face-centered cubic gold, dilute limit of Ba doping by ML-r²SCAN → solution enthalpy referenced to the pure solute element -0.27 eV
UTe7O24 [R-3] by ML-r²SCAN → valence-band hole effective mass 5.7 m_0
La3Si2As4 [C2/c], As–Si exchange defect, charge: 0 by ML-r2SCAN+rVV10 → defect formation energy E_form of a closely spaced antisite pair 1.68 eV
a-Si–B–O–N (22.9 at.% Si, 13.5 at.% B, 58.5 at.% O and 5.1 at.% N) by ML-r²SCAN (remark: a learned potential made the glass) → static k value 3.83